Predictions of a model fitted to DFT for possibly hypothetical materials (not calculations).

When Ba6 Pd1 Pt4 Rh2 Sc1 Se18 [P-42m, no. 111] is calculated with ML-hybrid DFT (HSE06), the predicted band gap is 0.00 eV.

We ran ML-hybrid DFT (HSE06) on PtSe2F [P-1] and found that its predicted band gap is 0.69 eV.